ML-DFT (r2SCAN) predicts that the Ru3Sc/a-HfO2 interface (remark: a learned potential made the glass; this method failed a lab check) has a Φ_m,eff of 3.90 eV.
ML-DFT (r2SCAN) gives the largely disordered Sc3Sr/a-ZrO2 interface (remark: a learned potential made the glass; this method failed a lab check) a Φ_m,eff of 3.46 eV.
ML-DFT (r2SCAN) predicts that the crystalline Zr3MoC4/a-ZrO2 interface, with 2 O/nm² at the interface (remark: a learned potential made the glass; this method failed a lab check) has a Φ_m,eff of 3.59 eV.
ML-DFT (r2SCAN) gives the crystalline Ta3ZrTc4/a-Al2O3 interface (remark: a learned potential made the glass; this method failed a lab check) a Φ_m,eff of 4.09 eV.
ML-DFT (r2SCAN) predicts that the Sb3Be/a-HfO2 interface (remark: a learned potential made the glass; this method failed a lab check) has a Φ_m,eff of 3.92 eV.
ML-DFT (r2SCAN) gives the Tl3Co/a-HfO2 interface, with 7 O/nm² at the interface (remark: a learned potential made the glass; this method failed a lab check) a Φ_m,eff of 4.94 eV.
ML-DFT (r2SCAN) predicts that crystalline Ti3Zn on amorphous ZrO2 (remark: a learned potential made the glass; this method failed a lab check) has a Φ_m,eff of 3.65 eV.
ML-DFT (r2SCAN) predicts that crystalline Os3Be on amorphous Al2O3 (remark: a learned potential made the glass; this method failed a lab check) has a Φ_m,eff of 4.86 eV.
ML-DFT (r2SCAN) gives the Mg3Ir/a-HfO2 interface, with 4.5 O/nm² at the interface (remark: a learned potential made the glass; this method failed a lab check) a Φ_m,eff of 3.61 eV.
ML-DFT (r2SCAN) gives the largely disordered LuZn/a-HfO2 interface (remark: a learned potential made the glass; this method failed a lab check) a Φ_m,eff of 3.40 eV.
ML-DFT (r2SCAN) gives largely disordered Ni3Zr on amorphous ZrO2 (remark: a learned potential made the glass; this method failed a lab check) a Φ_m,eff of 3.81 eV.
ML-DFT (r2SCAN) predicts that the largely disordered SrAl/a-HfO2 interface (remark: a learned potential made the glass; this method failed a lab check) has a Φ_m,eff of 3.27 eV.
ML-DFT (r2SCAN) gives VSi on amorphous SiO2 (remark: a learned potential made the glass; this method failed a lab check) a Φ_m,eff of 4.35 eV.
ML-DFT (r2SCAN) predicts that the largely disordered SrZr/a-ZrO2 interface (remark: a learned potential made the glass; this method failed a lab check) has a Φ_m,eff of 3.52 eV.
ML-DFT (r2SCAN) predicts that the crystalline Ni3W/a-Al2O3 interface, with 4.5 O/nm² at the interface (remark: a learned potential made the glass; this method failed a lab check) has a Φ_m,eff of 5.02 eV.
ML-DFT (r2SCAN) gives the Mg3Ba/a-ZrO2 interface, with 4.5 O/nm² at the interface (remark: a learned potential made the glass; this method failed a lab check) a Φ_m,eff of 3.47 eV.